Y8Si3Ni2Ir5Ru in C2/m
functional: ML-r²SCAN
plasma frequency: 2.33 eV